# Values estimated by a neural network for known or invented materials (not first-principles results)

| crystal | space group | system | functional | remark | result |
|---|---|---|---|---|---|
| Sc$_2$Se$_3$(001) grown on ferroelectric orthorhombic HfO$_2$(110) | - | - | ML-r2SCAN+rVV10 with HSE06 band edges | - | valence offset (film less substrate) 2.84 eV |
| yttrium-arsenic-sulfur glass (72 at.% Y, 9 at.% As and 19 at.% S) | - | - | ML-r2SCAN+rVV10 | a learned potential made the glass | density 4.66 g/cm³ |
| TiB$_2$(0001) contact on Zr$_3$GeO$_8$(101) | - | - | ML-r2SCAN+rVV10 with HSE06 band edges | this method failed a lab check | electron barrier 0.95 eV |
| ScGaP$_2$ | I-42d | Sc vacancy migration, ion charge: 3, path: the easiest | ML-HSE06 on a learned potential's paths | - | migration barrier 0.93 eV |
| C$_{14}$H$_{10}$N$_4$O$_6$ | P2$_1$ | - | ML-HSE | - | estimated band gap 2.84 eV |
| SnSeO | C2/m | - | ML-HSE | - | electronic permittivity 5.56 |
| V$_2$LiCsO$_6$ | C2/c | - | ML-r²SCAN | - | hole mass 9.6 m_e |
| Pd$_9$Zr$_2$Y | P4/mmm | V$_\text{Zr}^{×}$, Zr-rich growth conditions | ML-r²SCAN | - | defect formation energy 4.21 eV |
| Al$_5$Ni$_4$Fe | P4/mmm | - | ML-r²SCAN | - | plasma frequency 4.77 eV |
| IrLiMoW | Pmmm | - | ML-r²SCAN | - | estimated band gap 0.00 eV |
| interface of AlGaAs (Al content 37.5%) with InGaP (In content 31.25%) (substrate: AlAs(001)) | - | - | ML-HSE06+SOC | this method failed a lab check | electron barrier from the first layer into the second -0.04 eV |
| TaN(100)/ML HfSe$_2$ junction | - | - | ML-r2SCAN+rVV10 with HSE06 band edges | this method failed a lab check | electron barrier 0.16 eV |
| ZrAgF$_5$ | P2$_1$/c | - | ML-PBE0 | - | electronic permittivity 2.39 |
| Re$_4$VGe$_4$ | Cm | - | ML-r²SCAN | - | estimated band gap 0.00 eV |
| (121)-oriented P$_4$Si surface | I4/m | - | an ML model of the study of adsorption in HSE06+D4 (starting from r2SCAN's structures) | - | adsorption energy of HCOO by HSE06+D4 -1.64 eV |
| TaN(110)/ML α-In$_2$Se$_3$ (tetrahedral In down) junction | - | - | ML-r2SCAN+rVV10 | - | unrelaxed work of separation 4.72 J/m² |
| Al$_5$CuZr$_2$ | P4/mmm | - | ML-r²SCAN | - | estimated band gap 0.00 eV |
| monolayer SnS on Mo(110) | - | - | ML-r2SCAN+rVV10 | - | unrelaxed work of separation 3.93 J/m² |
| La2Ga3Al5 | Ibam | (100) surface | ML-r²SCAN | - | work function 3.89 eV |
| bilayer CoC2N2Te2 | - | - | ML-r2SCAN+rVV10 | this method failed a lab check | work of separation 0.247 J/m² |
| Ti$_{12}$Hf$_8$O$_{37}$S | P1 | - | ML-r2SCANh | - | estimated band gap 1.61 eV |
| In$_2$TeSe$_4$ | I4/m | Sb$_\text{Te}$ | an ML model of the study of a defect (r2SCAN+rVV10, against HSE06's band edges) | further charges may be stable | defect's formation energy in mid-gap, under the growth that favours it 0.85 eV |
| BiPd5Se3 | Pc | (10-3) surface | ML-r²SCAN | - | surface energy 0.65 J/m² |
| tetragonal HfO$_2$(100) grown on monoclinic HfO$_2$(11-1) | - | - | ML-r2SCAN+rVV10 with HSE06 band edges | - | valence offset (film less substrate) -0.26 eV |